Estimates for ideal, clean interfaces

the HoMg(110)/TaB2(10-11) interface was studied in estimated r²SCAN+rVV10, where its ideal work of separation equals 2.85 J m-2.
Within estimated r²SCAN+rVV10, the NiSi2(111)/hexagonal GaN(0001)A interface (remark: this method failed a lab check: work of separation) is found to have an ideal work of separation of 3.57 J m-2.
Within estimated r²SCAN+rVV10, the Nb2O5(001)/MnTe(10-12) interface is found to have an ideal work of separation of 0.62 J m-2.
Within estimated r²SCAN+rVV10, Be(0001) deposited on rock salt-structured LiCl(110) (remark: this method failed a lab check: a work of adhesion's change between two substrates) is found to have an ideal work of separation of 0.31 J m-2.